Machine-learned estimates follow: all values approximate what the named method would give, and none is a calculation or measurement. Some random noise has been added.

Question: For Ge (Fd-3m) containing the Mo_i defect attached to the dopant-decorated vacancy In3V (remark: all defects neutral), what is the interstitial trapping energy in ML-predicted HSE06? Answer: 1.9 eV.
With the ML-predicted r2SCAN functional, the interface segregation energy (referenced to the dopant inside the semiconductor, negative if the best interface site attracts it) for As on the Si sublattice located at the SiGe(001)/amorphous La0.6Sc0.4O1.5 boundary (remark: an idealized interface; a learned potential made the glass) works out to about -0.3 eV.
The value we adopt for the ML-predicted HSE06 defect-pair binding energy (all species neutral, positive for attraction) of the Re_Hf substitutional defect adjacent to interstitial Ti in polar orthorhombic HfO2 is 6.1 eV.
The relaxed work of separation obtained with ML-predicted r2SCAN for Ru(0001) deposited over F at 2/3 monolayer coverage on In2O3(0001) (corundum structure) (remark: not checked against measurements) is about 0.3 J/m².
For an empty N lattice site in wurtzite AlN after capturing the Pd_i defect, the ML-predicted HSE06 neutral-pair binding energy is about 5.6 eV.
For the relaxed film-substrate work of separation for rutile-type SiO2(100) coated with Zn(0001), with an amount of P equivalent to 0.40 ML at the boundary (remark: not checked against measurements), the ML-predicted r2SCAN value is 0.4 J/m².
ML-predicted r2SCAN+rVV10 predicts the film-substrate work of separation (including relaxation, with the impurity remaining on the surface where it is more stable) for Mo(110) bonded to thortveitite-type Y2Si2O7(110) with 5.0e14 atoms/cm² of H in between (remark: this method failed a lab check: a work of adhesion's change between two substrates) to be 1.1 J/m².
Based on ML-predicted HSE06, the pair binding strength (energy by which the neutral pair lies below its separate neutral constituents) for a pair of adjacent defects in HfO2 (Pca21) comprising the O monovacancy and W on the Hf sublattice is estimated at 2.2 eV.
For Si substituting for Ge in the interfacial region of amorphous Al0.8Y0.2O1.5/Ge(001) (remark: an idealized interface; a learned potential made the glass), ML-predicted r2SCAN gives the segregation energy per atom (most stable interface position minus a position inside the semiconductor) as -2.2 eV.
The ML-predicted r2SCAN work of adhesion (energy per area to part the interface into relaxed surfaces, leaving the impurity where the energy is lower) for an interface holding 0.44 ML of B between Pt(001) and Sr-ended SrHfO3(101) (orthorhombic perovskite structure) (remark: not checked against measurements) is 2.13 J/m².
Method: ML-predicted r2SCAN+rVV10; property: impurity-modified work of separation; structure: IrO2(101) (rutile structure) coated with Cu(111), with Al impurities at 8.2e14 cm⁻² at the boundary (remark: this method has passed no lab check, and failed one on pairs that react); value: 1.79 J/m2.
Note on Tl(0001) bonded to PtSi(011) (MnP structure) with Cl impurities at 3.4e14 cm⁻² in between (remark: not checked against measurements): relaxed work of separation with ML-predicted r2SCAN is 0.4 J/m².
Here the relaxed work of adhesion for the Mo(110)-on-β-gallia-type Ga2O3(100) interface carrying 1.3e15 F atoms per square centimetre (remark: this method failed a lab check: a work of adhesion's change between two substrates) is given by ML-predicted r2SCAN+rVV10 as about 0.7 J/m2.
With the ML-predicted HSE06 functional, the pair binding strength (energy by which the neutral pair lies below its separate neutral constituents) for the H-on-Si substitution and a substitutional Sr atom in adjacent positions in the silicon lattice works out to 2.8 eV.
Evaluating the defect-defect binding energy for Si at a site normally held by Ge immediately neighbouring one Zn atom in an interstitial position in Ge (Fd-3m) (remark: all defects neutral) with ML-predicted HSE06 gives about 0.8 eV.
The ML-predicted r2SCAN+rVV10 value of the relaxed film-substrate work of separation for the Ag(001)/Ta2B(101) (CuAl2 structure) junction incorporating a sheet density of 9.2e14 Zr atoms per cm² (remark: this method has passed no lab check, and failed one on pairs that react) is about 2.80 J/m².
